Machine-learning estimates, not calculations

Calculations on bismuth at a carbon site paired with chlorine substituting for silicon in 4H-SiC with ML-estimated HSE06 yield a binding energy (positive if they attract) (Bi_C(+1) + Cl_Si(+2) → Bi_C–Cl_Si(+3)) of 0.27 eV. Calculations on a single As atom replacing Zr in the first coordination shell of S occupying one O site in monoclinic ZrO2 [P21/c] with surrogate HSE06 yield a binding energy (positive if they attract) (As_Zr(+1) + S_O(+2) → As_Zr–S_O(+3)) of 0.94 eV. Calculations on a complex of Mg substituting for Ga and an O interstitial in wurtzite GaN with estimated HSE06 yield a pair binding energy (Mg_Ga(0) + O_i(+1) → Mg_Ga–O_i(+1)) of 1.3 eV. With estimated HSE06, we obtain for a nearest-neighbor pair of a Cr interstitial and substitutional Zn on the Ge sublattice in germanium (remark: shallow levels aren't counted) a ε(0/-1) − E_V of 0.72 eV. Calculations on the nearest-neighbour configuration of Mo occupying one Al site and one I atom in place of a host As atom in zinc-blende AlAs with ML-HSE06 yield a pair binding energy at total charge +1 of 1.38 eV. With ML-predicted r2SCAN, we obtain for Cr on interstitial sites [0] in HfO2 (monoclinic) an energy barrier for diffusion (excluding formation) of 2.63 eV. Calculations on substitutional Cu on the Zn site adjacent to the Zn vacancy in ZnTe [F-43m] with ML-estimated HSE06 (remark: shallow levels aren't counted) yield a ε(0/-1) above the valence band maximum of 0.32 eV. Calculations on Cl in place of one O atom paired with a V_Ge vacancy in rutile GeO2 with surrogate HSE06 yield an energy lowering upon pairing, Cl_O(+1) + v_Ge(-4) → Cl_O–v_Ge(-3) of 3.34 eV. With ML-HSE06, we obtain for the Mn interstitial adjacent to one Zn atom in place of a host In atom in bixbyite In2O3 [Ia-3] (remark: shallow levels aren't counted) a +3/+2 thermodynamic level (from VBM) of 0.78 eV. With estimated HSE06, we obtain for Sn on Al's site next to interstitial Cl in θ-Al2O3 (remark: shallow levels aren't counted) a transition level for +2/+1 relative to the VBM of 1.71 eV. Calculations on a complex of an Y atom occupying a Ce site and a V_Ce vacancy in ceria (CeO2) [Fm-3m] with surrogate HSE06 yield a binding energy (positive if they attract) (Y_Ce(-1) + v_Ce(0) → Y_Ce–v_Ce(-1)) of 0.52 eV. With ML-predicted r2SCAN, we obtain for Sc-site Fe with an adjacent Sc vacancy in charge state -3 in bixbyite Sc2O3 a migration barrier of 2.29 eV. With ML-predicted HSE06, we obtain for the nearest-neighbour pair of a single Mn interstitial and the F interstitial in diamond cubic Si a neutral binding energy of 1.8 eV. Calculations on interstitial B diffusion in WSe2 [P63/mmc] (bulk 2H, charge +3) with estimated r2SCAN yield a hopping barrier for long-range diffusion of 1.08 eV. Calculations on a pair made of a native gallium interstitial and vanadium at an interstitial site in monoclinic gallia with ML-estimated HSE (remark: shallow levels aren't counted) yield a trap depth E_c − E_t (-/+) of 0.05 eV. With estimated HSE06, we obtain for iron on the indium site paired with a fluorine interstitial in zinc-blende InP a binding energy for E_F pinned at the conduction band's bottom of -0.28 eV.